## ordered Ba3Sb0.5P1.5 (I-42d)
ML-r²SCAN+rVV10 results
estimated band gap: 1.07 eV